A fitted model's guesses for possibly hypothetical materials (not first-principles results)

amorphous Sb53Mg47 oxide
functional: ML-r2SCAN+rVV10
remark: a learned potential made the glass
mass density ρm: 5.08 g/cm^3

rhombohedral aluminum orthoborate (AlBO3) [R-3c], (10-14) face
functional: ML-r2SCAN+U
ionisation energy: 7.79 eV

bismuth (0001) on top of ruthenium monosilicide (110)
functional: ML-r2SCAN+rVV10
remark: this method failed a lab check
interface separation energy: 1.04 J/m^2

orthorhombic calcium hydroxychloride (Ca(OH)Cl) [Pnma]
functional: ML-r2SCAN
shear modulus μ: 18.0 GPa

amorphous SiO2–HfO2 dielectric stack incorporating a layer of Al–In–O with cation fractions of 50% Al and 50% In
functional: ML-r2SCAN
remark: a learned potential made the glass; this method failed a lab check; the HfO2 is largely crystalline
ΔVt: -0.015 V

cubic In3GaAs4 [P-43m], H at an interstitial site (H_i)
functional: an ML model of the study of a defect (r2SCAN+rVV10, against HSE06's band edges)
remark: further charges may be stable
ΔEf of the defect at midgap under optimal growth conditions for its formation: 1.52 eV

CaCu9Sn4 [I4/mcm], (114) surface
functional: ML-r2SCAN
surface energy per unit area: 1.07 J/m^2

amorphous Hf77Ni23
functional: ML-r2SCAN
remark: a learned potential made the glass
mass density ρm: 13.30 g/cm^3